{"compound": "CaAg2WS4", "space_group": "P1", "system": "at 300 K", "method": "ML-r2SCAN", "phonon thermal conductivity of the isotopically pure crystal [W/m-K]": 0.58}
{"compound": "Tl5Te2Cl", "space_group": "I4/mcm", "system": "at 300 K", "method": "ML-r2SCAN+rVV10", "phonon thermal conductivity of the isotopically pure crystal [W/m-K]": 0.39}